{"compound": "Pd₆PtZn", "space_group": "P4/mmm", "method": "ML-r2SCAN", "reflectance (450 nm) [%]": 63}
{"compound": "Mg₂Co₁₂Ni₈P₉", "space_group": "I4/mmm", "method": "ML-r2SCAN", "reflectance (450 nm) [%]": 47}
{"compound": "BaLiB₁₄", "space_group": "Imma", "method": "ML-r2SCAN", "reflectance (450 nm) [%]": 27}
{"compound": "F₃ScPd₂", "space_group": "Immm", "method": "ML-r2SCAN", "reflectance (450 nm) [%]": 33}
{"compound": "Ti₅As₄", "space_group": "I4/m", "method": "ML-r2SCAN", "reflectance (450 nm) [%]": 42}
{"compound": "GdMg8As6", "space_group": "R-3", "method": "ML-r2SCAN+rVV10", "reflectance (450 nm) [%]": 36}
{"compound": "Ba₂Ir₄ZnPb₃", "space_group": "P6₃/mmc", "method": "ML-r2SCAN", "reflectance (450 nm) [%]": 47}
{"compound": "Sc3In4Ga", "space_group": "R-3m", "method": "ML-r2SCAN", "reflectance (450 nm) [%]": 55}
{"compound": "Ni₃Ta₄Y₂", "space_group": "C2/m", "method": "ML-r2SCAN", "reflectance (450 nm) [%]": 52}
{"compound": "NaCl-type dysprosium monoantimonide", "method": "ML-r2SCAN+rVV10", "reflectance (450 nm) [%]": 39}
{"compound": "In₃Ga₃Pd", "space_group": "P6₃/m", "method": "ML-r2SCAN", "reflectance (450 nm) [%]": 83}
{"compound": "Y₂Rh₂Mn", "space_group": "P4/mbm", "method": "ML-r2SCAN", "reflectance (450 nm) [%]": 54}
{"compound": "CsIr2Ga5", "space_group": "Immm", "method": "ML-r2SCAN", "reflectance (450 nm) [%]": 41}
{"compound": "Nb₄Ag₃Au₂S₁₀", "space_group": "P4/mmm", "method": "ML-r2SCAN", "reflectance (450 nm) [%]": 34}
{"compound": "ScIrGe₂", "space_group": "Immm", "method": "ML-r2SCAN", "reflectance (450 nm) [%]": 46}
{"compound": "Sc₃Ag₇Zn₂", "space_group": "I4/mmm", "method": "ML-r2SCAN", "reflectance (450 nm) [%]": 45}
{"compound": "LaMgAl₄", "space_group": "F4̄3m", "method": "ML-r2SCAN", "reflectance (450 nm) [%]": 67}
{"compound": "Mg₈Pt₂Au", "space_group": "C2/m", "method": "ML-r2SCAN", "reflectance (450 nm) [%]": 71}
{"compound": "Ba2Pd3AgIn4", "space_group": "P-4m2", "method": "ML-r2SCAN", "reflectance (450 nm) [%]": 50}
{"compound": "Sc₂Ru₃Cu", "space_group": "R3̄m", "method": "ML-r2SCAN", "reflectance (450 nm) [%]": 63}
{"compound": "Ca4HfRu", "space_group": "P4/mmm", "method": "ML-r2SCAN", "reflectance (450 nm) [%]": 47}
{"compound": "Ba₂Ni₂Au₁₅", "space_group": "R3̄m", "method": "ML-r2SCAN", "reflectance (450 nm) [%]": 51}
{"compound": "Y₃MgSc₃Ni₄Ag", "space_group": "P4/mmm", "method": "ML-r2SCAN", "reflectance (450 nm) [%]": 45}
{"compound": "CeAu₄Zn₂", "space_group": "I4/mmm", "method": "ML-r2SCAN", "reflectance (450 nm) [%]": 57}
{"compound": "Hf24ZnIn3Sb8", "space_group": "P-62m", "method": "ML-r2SCAN", "reflectance (450 nm) [%]": 47}
{"compound": "Ca₂IrSi₂", "space_group": "C2/m", "method": "ML-r2SCAN", "reflectance (450 nm) [%]": 42}
{"compound": "HfTiMoNi", "space_group": "P4mm", "method": "ML-r2SCAN", "reflectance (450 nm) [%]": 53}
{"compound": "Zn₂Ga₃Bi", "space_group": "P4₃32", "method": "ML-r2SCAN", "reflectance (450 nm) [%]": 79}
{"compound": "Y₂Pd₃GaGe₄", "space_group": "P4̄m2", "method": "ML-r2SCAN", "reflectance (450 nm) [%]": 51}
{"compound": "AgHgSb", "space_group": "F-43m", "method": "ML-r2SCAN+rVV10", "reflectance (450 nm) [%]": 60}
{"compound": "PrH3", "space_group": "Fm-3m", "method": "ML-r2SCAN", "reflectance (450 nm) [%]": 41}
{"compound": "Sc5NiSn2", "space_group": "Pbam", "method": "ML-r2SCAN", "reflectance (450 nm) [%]": 44}